ML-r2SCAN+rVV10 predicts that Pd₇Se₂(001) grown on ScPt(110) has a contact potential difference of 1.3 eV.

ML-r2SCAN+rVV10 gives LaCuO₃(101̄4) grown on Mg(0001) a contact potential difference of 2.2 eV.

ML-r2SCAN+rVV10 gives Ti₂AlN(0001) grown on BaAg₂(112) a contact potential difference of 2.1 eV.

ML-r2SCAN+rVV10 predicts that TaSb₂(101̄) grown on Ag₃Sn(100) has a contact potential difference of 0.3 eV.